Predictions of a model fitted to DFT for possibly hypothetical materials.

formula	space group	theory	result
Pd4PtAg3	C2/m	ML-r²SCAN	unscreened Drude plasma frequency ħω_p 4.73 eV
La2SiGe2IrPt6	C2	ML-r²SCAN	550 nm reflectance 50.7 %
In0.375Al0.625As/CdSe on InP(001)	-	ML-HSE06+SOC	estimated E_g(CdSe) 1.29 eV
rubidium yttrium oxide (RbYO2)	I4_1/amd	ML-r²SCAN	m*_pol (electron) 0.84 m0